Values estimated by a neural network for possibly hypothetical materials (not simulated directly):

1. elemental silver, dilute Mo dopant: ML-DFT (r2SCAN) enthalpy of dissolution of the solute from its elemental form 2.63 eV
2. Ge [Cmce], dilute Rh solute: ML-r2SCAN+rVV10 enthalpy of dissolution of the solute from its elemental form -0.10 eV